formula, theory, remark, result
a-La0.52Al0.26Y0.14Hf0.08O0.95N0.39, ML-r²SCAN+rVV10, a learned potential made the glass, E-modulus 92 GPa
amorphous Se81Y19 oxynitride with 22% N, an ML model of a learned potential, -, density ρ 4.08 g/cm^3
GaN(000-1)/Pd3B interface, ML-r²SCAN with HSE06 band edges, this method failed a lab check, ΦBn 0.77 eV
a-Ge36Se29Te25Pt10, ML-r²SCAN+rVV10, a learned potential made the glass, density ρ 5.48 g/cm^3